Surrogate-model predictions

## tetragonal MnIr(112)/orthorhombic ZnGeN2(010) interface
estimated r2SCAN+rVV10 results
remark: this method failed a lab check: work of separation
work per unit area to separate the interface into two free surfaces: 2.58 J/m^2

## P63/mmc ZrNi3(10-11) on P63/mmc Ru(0001)
estimated r2SCAN+rVV10 results
work per unit area to separate the interface into two free surfaces: 4.31 J/m^2

## P-43m Cu3TaSe4(110) on F-43m ScAuSn(110)
estimated r2SCAN+rVV10 results
work per unit area to separate the interface into two free surfaces: 1.13 J/m^2

## trigonal SrMg2N2(0001)/orthorhombic SnS(100) interface
estimated r2SCAN+rVV10 results
work per unit area to separate the interface into two free surfaces: 0.54 J/m^2

## cubic NbC(100)/cubic PbSe(100) interface
estimated r2SCAN+rVV10 results
remark: this method failed a lab check: work of separation
work per unit area to separate the interface into two free surfaces: 0.91 J/m^2

## Ag(001) on TiAl-ended Ti3AlC(001) (antiperovskite structure)
estimated r2SCAN+rVV10 results
remark: this method has passed no lab check, and failed one on pairs that react
reversible work per unit area to separate the interface into two free surfaces: 2.31 J/m^2

## Pca21 HfO2(110) on P-4m2 CdZnTe2(112) [zincblende (110)]
estimated r2SCAN+rVV10 results
work per unit area to separate the interface into two free surfaces: 0.61 J/m^2

## tetragonal Sn(100)/rhombohedral Ba3As2O8(0001) interface
estimated r2SCAN+rVV10 results
remark: this method failed a lab check: work of separation
work per unit area to separate the interface into two free surfaces: 0.32 J/m^2

## Ibam Ti6Ge5(110) on R-3m Ti5Al2C3(0001)
estimated r2SCAN+rVV10 results
work per unit area to separate the interface into two free surfaces: 4.06 J/m^2

## P63/mmc Cd(0001) on Pnma MoO3(100)
estimated r2SCAN+rVV10 results
remark: this method failed a lab check: work of separation
work per unit area to separate the interface into two free surfaces: 0.54 J/m^2

## hexagonal WC(10-10)/cubic Rb2PtCl6(111) interface
estimated r2SCAN+rVV10 results
remark: this method failed a lab check: work of separation
work per unit area to separate the interface into two free surfaces: 0.29 J/m^2

## orthorhombic BaZnF4(010)/monoclinic HfSe3(10-1) interface
estimated r2SCAN+rVV10 results
work per unit area to separate the interface into two free surfaces: 0.36 J/m^2